ML estimates for known or invented materials (not simulated directly)

ML-r²SCAN predicts that monoclinic Na2Li2ZrO4 (C2/m) has an electronic permittivity of 3.16.
ML-r²SCAN predicts that rhombohedral MnS (manganous sulfide) (R3m) has an electronic permittivity of 5.90.
ML-HSE06, on the structure from r2SCAN+rVV10 gives monoclinic InAl3Te6 (Pm) an electronic permittivity in HSE06 of 7.33.
ML-r²SCAN gives tetragonal ZnCd3Hg2S6 (P-4m2) an electronic permittivity of 6.67.
ML-r²SCAN predicts that triclinic TbWO4Br (P-1) has an electronic permittivity by r2SCAN of 3.56.
ML-r²SCAN predicts that orthorhombic LiLuTi2O6 (Pnma) has an electronic permittivity by r2SCAN of 5.22.
ML-r²SCAN predicts that Tm2Ge4O11 (C2/c) has an electronic permittivity by r2SCAN of 3.36.
ML-HSE06 predicts that CsRbCuF4 (Cmcm) has an electronic permittivity of 2.31.
ML-r²SCAN predicts that rhombohedral Cd2InMo3Se8 (R-3m) has an electronic permittivity by r2SCAN of 10.2.
ML-HSE06 predicts that Co2Zr2O5(TeO3)2 (P21/m) has an electronic permittivity of 4.09.
ML-HSE06 gives orthorhombic La3BS6 (Cmc21) an electronic permittivity of 5.57.
ML-r²SCAN gives triclinic FeAl24B7N32 (P1) an electronic permittivity of 4.68.
ML-r²SCAN predicts that monoclinic SrAgScS3 (Cm) has an electronic permittivity of 6.66.
ML-r²SCAN gives monoclinic CdZrTeO6 (P21/c) an electronic permittivity by r2SCAN of 4.12.
ML-HSE06, on the structure from r2SCAN predicts that K2PdH6 (Fm-3m) has an electronic permittivity in HSE06 of 2.70.
ML-r²SCAN gives Sr2CaGe3O9 (Cmmm) an electronic permittivity of 3.92.